Approximate values from a learned model.

crystal, functional, remark, ε(0)
amorphous Ge₀.₂₄B₀.₂₁S₀.₅₅, ML-r²SCAN, a learned potential made the glass, 8.3
amorphous Si₀.₅₅Sr₀.₂₅B₀.₁₄Al₀.₀₆O₁.₆₅, ML-r²SCAN, a learned potential made the glass, 6.58
amorphous B₀.₇₁Ti₀.₂₉O₁.₆₄₅, ML-r²SCAN, a learned potential made the glass, 7.38
"amorphous SiTiBOxNy (Si:Ti:B = 75:18:7, O:N = 82:18)", ML-r²SCAN, a learned potential made the glass, 6.10
amorphous Co42La37Ta14Si7 oxide, ML-r²SCAN, a learned potential made the glass, 18.8
amorphous Hf₀.₈₁Sr₀.₁La₀.₀₉O₁.₈₅₅, ML-r²SCAN, a learned potential made the glass, 18.7
amorphous Si86Hf9Rh5 oxide, ML-r²SCAN, a learned potential made the glass, 4.61
amorphous Ge60Zn32Sn8 oxide, ML-r²SCAN, a learned potential made the glass, 9.7
amorphous Mg76Ni24 oxide, ML-r²SCAN, a learned potential made the glass, 10.7
amorphous Al66Si34 oxynitride with 30% N, ML-r²SCAN, a learned potential made the glass, 8.2
amorphous Cu39Ta38Y23 oxide, ML-r²SCAN, a learned potential made the glass, 18.4
amorphous Sn₀.₁₆Mo₀.₀₅As₀.₂₂Se₀.₅₇, ML-r²SCAN, a learned potential made the glass, 18.0
amorphous Hf37Zr23Al20Ta20 oxide, ML-r²SCAN, a learned potential made the glass, 18.1
amorphous Ge33Sb47Te20, ML-r²SCAN, a learned potential made the glass, 37.2
amorphous Ta₀.₁₅Si₀.₁₉Te₀.₆₆, ML-r²SCAN, a learned potential made the glass, 15.6
amorphous Ta61Zr32Ge7 oxide, ML-r²SCAN, a learned potential made the glass, 18.9